About these data: all values are estimated by a machine-learned model of the named method and are neither calculated nor measured. Some random noise has been added.

Turning to an interstitial Sc atom bound to the C2V complex in silicon (remark: all defects neutral), the ML-estimated HSE06 interstitial trapping energy amounts to about 5.55 eV.
The short answer is that the ML-estimated HSE06 interstitial trapping energy for interstitial Nb held at a monovacancy with three B substituted in its first shell in Ge (remark: all defects neutral) is 4.81 eV.
Evaluating the sequential binding energy (energy with which the preformed neutral cluster holds one further neutral interstitial) for an interstitial Cr atom trapped by the Mg3V cluster in Ge with ML-estimated HSE06 gives 2.38 eV.
The entry for one In atom in place of a host Si atom and Ni at an interstitial site on neighbouring sites in silicon records the ML-estimated HSE06 neutral-pair binding energy (positive when the pair is more stable than its separate neutral parts) as 1.6 eV.
With the ML-estimated HSE06 functional, the trap binding energy (last interstitial only, all species neutral, positive if trapped) for a single B interstitial trapped by a cluster of two Bi substituted next to a vacancy in silicon works out to 5.2 eV.
For a system consisting of a single Nb atom replacing Ge in the first coordination shell of substitutional F on the Ge site in germanium, the ML-estimated HSE06 complex binding energy (sum of the two neutral formation energies minus that of the neutral pair) is 2.37 eV.
Going by ML-estimated HSE06, the interstitial trapping energy for the complex formed when O at an interstitial site joins a vacancy whose nearest neighbours include four N in Si (Fd-3m) (remark: all defects neutral) should be -1.6 eV.
The entry for a single Cu interstitial added to the TeV cluster in Ge records the ML-estimated HSE06 capture energy (drop in energy on adding one neutral interstitial to the neutral cluster) as about 2.68 eV.
The ML-estimated HSE06 binding energy (separated minus paired, all defects neutral) for one Zn atom in an interstitial position and the Ni interstitial on neighbouring sites in germanium is about 1.0 eV.
Turning to the Ag_Ge substitutional defect next to one Pd atom in an interstitial position in SiGe, ordered as zinc blende (the real alloy is random), the ML-estimated HSE06 binding energy (drop in energy from two distant neutral defects to one neutral pair) amounts to about 1.6 eV.
